Values estimated by a neural network for real and hypothetical materials

When YBa3Rh2 in P-3m1, trigonal is calculated with ML-r2SCAN meta-GGA, the shear modulus is 7.9 GPa.

We ran ML-r2SCAN+rVV10 on monolayer SnSe2 on PdTe2 and found that its unrelaxed work of separation W_sep is 0.29 J/m^2.

We ran ML-r2SCAN+rVV10 with HSE06 band edges on antisite O on the Ge sublattice (O_{Ge}) in GeO2 (germania) in P21/c, monoclinic (optimal growth conditions for forming the defect) (remark: further charges may be stable) and found that its energy of defect formation with the Fermi level at the gap centre is 7.73 eV.

When Rh3PtAg4 in Immm, orthorhombic is calculated with ML-r2SCAN meta-GGA, the ħω_p is 4.58 eV.

When the CoLa/a-HfO2 interface is calculated with ML-r2SCAN meta-GGA (remark: a learned potential made the glass; this method failed a lab check), the effective metal work function is 3.30 eV.

We ran ML-r2SCAN+rVV10 on Cs6HBr3Cl2 in C2/m, monoclinic and found that its conduction-band effective mass is 0.71 m0.

We ran ML-r2SCAN meta-GGA on YbCu4Ag in F-43m, cubic and found that its bulk modulus B_0 is 109 GPa.

We ran ML-r2SCAN meta-GGA on BiNaO3 in Pnma, orthorhombic (calculated at 300 K) and found that its phonon thermal conductivity of the isotopically pure crystal is 3.6 W/m·K.

When the Ba3TaF11(010) surface in Cmc21, orthorhombic is calculated with ML-r2SCAN+rVV10, the ionisation energy is 8.60 eV.

We ran ML-r2SCAN+rVV10 on Al2GeTe in Pmc21, orthorhombic and found that its estimated VBM–CBM gap is 1.10 eV.

We ran ML-r2SCAN meta-GGA on YMn3B2 in P6/mmm, hexagonal and found that its ħω_p is 3.80 eV.

When Li2NaWCl6 in Fm-3m, cubic is calculated with ML-r2SCAN+U+rVV10, the conduction-band effective mass is 1.73 m0.

We ran ML-r2SCAN meta-GGA on the HfRh3/AlSb(110) interface and found that its interface energy is 0.10 J/m^2.

When a SnSb2Te4(0001) (R-3m)/HfO2(110) (Fm-3m) heterostructure is calculated with ML-r2SCAN+rVV10 with HSE06 band edges, the band offset VBM(SnSb2Te4) − VBM(HfO2) is 1.85 eV.

We ran ML-r2SCAN+U on the (0001) surface of CuCd4GaO6 in P63/mmc and found that its ionisation energy is 4.92 eV.

We ran ML-r2SCAN meta-GGA on a single Cu ↔ Li site swap in LiCuPO4 in Imma, orthorhombic (charge: 0) and found that its formation energy of a close antisite pair is 0.44 eV.

When Ta4Ti2Nb2CrB14 in Cmmm, orthorhombic is calculated with ML-r2SCAN meta-GGA, the shear modulus is 244 GPa.

When Ag2Pd6Be in Fm-3m, cubic is calculated with ML-r2SCAN meta-GGA, the estimated VBM–CBM gap is 0.00 eV.

We ran ML-r2SCAN meta-GGA on Pb in Ag at 450 K and found that its free energy of grain boundary segregation is -0.33 eV.

We ran ML-r2SCAN with HSE06 band edges on Ga-site Mg (Mg_{Ga}) in Ga2Se3 (gallium(III) selenide) in Cc, monoclinic (remark: further charges may be stable) and found that its transition level ε(0/−) measured from the VBM is 0.45 eV.

We ran ML-r2SCAN+rVV10 with HSE06 band edges on the W(110) (Pm-3n)/CaO(100) (Fm-3m) interface, coincidence cell 2 (remark: this method failed a lab check) and found that its φ_Bn is 1.36 eV.

We ran ML-r2SCAN meta-GGA on the (111) surface of Co2FeSn in Fm-3m and found that its r²SCAN adsorption energy of S is -2.34 eV.

When RhSbO4 in Imma, orthorhombic is calculated with ML-r2SCAN meta-GGA, the optical dielectric constant is 5.21.

We ran ML-r2SCAN meta-GGA on NaLi2Bi in P-3m1, trigonal and found that its high-frequency dielectric constant ε_∞ (r2SCAN) is 8.7.